# Learned estimates of DFT results

Au2Ca8Co (C2/m) was studied in ML-DFT-r2SCAN, where its R at λ = 633 nm equals 64 %.
Cs4Hg2P4Sn (Cc) was studied in ML-r2SCAN+rVV10, where its conduction-band density-of-states effective mass equals 0.5 m_0.
Within ML-DFT-r2SCAN, NiP4Si3 (I-42m) is found to have an index of refraction (n) of 4.1.
In7Ni7S20 (P63) was studied in ML-DFT-HSE06, where its index of refraction (n) equals 3.0.